formula	symmetry	method	K0 [GPa]
Zn4Co36Ir28Pd3W7	P4/mmm, #123	ML-r²SCAN	255
LaC	R3m	ML-r²SCAN	62
Sc4CoNiSn2C2	Amm2, #38	ML-r²SCAN	114
TlIn4P3TeS	P-1	ML-r²SCAN+rVV10	40.5
Al9In6SnMo2S12	R-3, #148	ML-r²SCAN+U	47.8
Zr2Zn3In	Fmmm, #69	ML-r²SCAN	109
Tm2Nb30Si3	P-6, #174	ML-PBEsol	166
CsMg5H11	P21, #4	ML-r²SCAN+rVV10	30.9